Estimates, from a fitted model

# ML-estimated band gap [eV]; ML-estimated enthalpy of formation ΔH_f [eV atom⁻¹]; ML-estimated Debye temperature [K]; ML-estimated ε_0
P4/mmm Ba2Nb4.5Si0.5O9: 1.01, -2.84, 464, 17
Cs2Ir3MgO8: 0.37, -1.42, 264, 13
Cu2Zn0.47Cd0.53SnS4: 1.39, -0.55, 285, 11
Bi2Ga8O14.9S0.1: 3.46, -1.97, 410, 20
Cu2In2GeSe6: 1.28, -0.47, 214, 12
SrK2SiS4: 4.16, -1.62, 251, 9
Br2Ca2NiS2: 1.81, -1.77, 230, 9
Sr2.7Ca0.3Al2P4: 1.86, -1.14, 338, 15
Al0.16Ga1.84Se3: 2.33, -0.86, 242, 10
Lu0.5Ho0.5I3: 3.50, -1.56, 117, 7.0
Al1.7In0.3ZnS4: 3.40, -1.23, 392, 10
CsYZn0.1Cd0.9Se3: 2.50, -1.57, 172, 11
SnS3: 1.96, -0.49, 239, 11
P42/mnm Pt0.2Co0.8O2: 0.49, -0.92, 492, 17
Mg0.21Cu0.79O: 1.32, -1.24, 440, 11
RbEuGeSe4: 1.39, -1.23, 158, 10
Mg0.81Mn0.19GeN2: 3.26, -0.69, 596, 10
Tm2Ti2S7: 0.77, -1.83, 312, 41
Cs2Ge3Bi2Se10: 1.46, -0.57, 151, 18
K2Li2SnHgBr10: 2.71, -1.32, 130, 9
Bi0.04Mg0.96O: 5.72, -3.00, 811, 12
Cs2NaV0.85Ni0.15Cl6 (#225): 2.56, -2.01, 191, 6.4
P212121 GdC3N5: 4.22, -0.43, 382, 8
La0.03Y0.97SeBO2: 3.40, -2.71, 263, 9